Estimated by a model fitted to DFT

ML-r2SCAN+rVV10 predicts that the Pm-3m HoTl (110)/C2/m NbSb2 (20-1) interface has an ideal work of separation (W_sep) of 1.87 J m-2.
ML-r2SCAN+rVV10 predicts that I4/mmm Cs2HgO2(101) on P63/mmc SrCuAs(11-20) has an ideal work of separation (W_sep) of 0.9 J m-2.
ML-r2SCAN+rVV10 predicts that Pm-3m TbZn(110) on I4/mcm Fe2B(001) has an ideal work of separation (W_sep) of 3.59 J m-2.
ML-r2SCAN+rVV10 predicts that the Fm-3m TaN (100)/Pm-3m SrHg (110) interface has an ideal work of separation (W_sep) of 1.31 J m-2.